Machine-learning estimates, not calculations

Within surrogate r²SCAN+rVV10, CdP₂(100) covered by TiIr₃(100) (remark: this method failed a lab check: work of separation) is found to have a work of separation of 2.9 J m⁻².

Within surrogate r²SCAN+rVV10, ScNbO₄(111̄) covered by Mo₂C(111) (remark: this method failed a lab check: work of separation) is found to have a work of separation of 2.2 J m⁻².

Ni(110) covered by hexagonal NbN(101̄0) was studied in surrogate r²SCAN+rVV10, where its work of separation equals 2.9 J m⁻².

Pnma YScO3(100) on Pnma CaTiO3(100) was studied in surrogate r²SCAN+rVV10, where its work of separation equals 3 J m⁻².

Within surrogate r²SCAN+rVV10, MgSe₂(100) covered by YSe(100) (remark: this method failed a lab check: work of separation) is found to have a work of separation of 1.5 J m⁻².

YAg(110) covered by Ir₃Si(001) was studied in surrogate r²SCAN+rVV10, where its work of separation equals 4.3 J m⁻².

P63/mcm Sc5Ge3(10-10) on P6/mmm LaCu2(10-11) was studied in surrogate r²SCAN+rVV10, where its work of separation equals 2.3 J m⁻².

Fm-3m Th(110) on I-42d ZnSnSb2(110) was studied in surrogate r²SCAN+rVV10 (remark: this method failed a lab check: work of separation), where its work of separation equals 2.3 J m⁻².